Surrogate-model predictions for materials that may not exist.

Calculations on In0.25Al0.75As0.375P0.625/Al0.375Ga0.625As0.75Sb0.25 on GaAs(001) with ML-HSE06+SOC (remark: this method failed a lab check) yield a conduction band step from In0.25Al0.75As0.375P0.625 to Al0.375Ga0.625As0.75Sb0.25 of 0.30 eV.

With ML-HSE06+SOC, we obtain for an In0.25Al0.3125Ga0.4375N/InxGa1−xN (x = 0.3125) heterostructure, coherently strained to (0001)-oriented ZnO (remark: this method failed a lab check) a conduction band step from In0.25Al0.3125Ga0.4375N to In0.3125Ga0.6875N of -0.53 eV.

Calculations on In0.625Al0.375As0.75P0.25/In0.625Al0.1875Ga0.1875As on InP(110) with ML-HSE06+SOC (remark: this method failed a lab check) yield a conduction band step from In0.625Al0.375As0.75P0.25 to In0.625Al0.1875Ga0.1875As of -0.28 eV.

Calculations on an Al0.25Ga0.75As0.125P0.875/GaP heterostructure, coherently strained to (001)-oriented GaAs with ML-HSE06+SOC (remark: this method failed a lab check) yield a conduction band step from Al0.25Ga0.75As0.125P0.875 to GaP of -0.01 eV.